ML-r2SCAN with HSE06 band edges predicts that a ZrCr$_{2}$ contact to SiGe(001) (remark: this method failed a lab check) has a Schottky barrier Φ$_{n}$ of 0.52 eV.
ML-r2SCAN with HSE06 band edges gives Er5Si3 on Si(001), with segregated Ga (remark: this method failed a lab check; 4f levels left out) a Schottky barrier Φ$_{n}$ of 0.24 eV.